Machine-learning estimates, not calculations

1. 4H-SiC, complex of an extra F atom between lattice sites and Ag on the Si sublattice at nearest-neighbour separation: ML-estimated HSE06 binding energy of the neutral pair 2.5 eV
2. HfSiO4 in I41/amd, nearest-neighbor pair of nitrogen replacing an oxygen atom and iron substituting for silicon: ML-estimated HSE06 binding energy (positive if they attract) (Fe_Si(-1) + N_O(-1) → Fe_Si–N_O(-2)) -0.47 eV
3. crystalline InGaZnO4, with Ga and Zn ordered in rows, first-neighbour pair formed by substitutional Mn on the In site and an extra Li atom between lattice sites: ML-estimated HSE06 energy released by the reaction Mn_In(+1) + Li_i(+1) → Mn_In–Li_i(+2) -0.27 eV
4. α-Al2O3, I on O's site next to interstitial F: estimated HSE06 binding energy of the complex formed via I_O(+1) + F_i(0) → I_O–F_i(+1) 0.93 eV